At the ML-HSE06+SOC level, the AlSb0.875As0.125/In0.6875Al0.3125As0.75Sb0.25 heterojunction grown on GaAs0.0625Sb0.9375(001) shows a predicted energy gap of the first layer of 1.48 eV.
At the ML-DFT-r2SCAN level, tetragonal La2ScIr4Zn3 [No. 115] shows an energy of the lowest plasmon mode of 12.8 eV.
At the ML-r²SCAN+rVV10 level, orthorhombic Ba2GaFe [No. 62] shows an interband part of Im ε(ω) at a photon energy of 0.75 eV of 27.8.
At the ML-DFT-r2SCAN level, BiMgO3 [R3] shows a largest thin-film piezoelectric coefficient e31,f of 0.54 C/m2.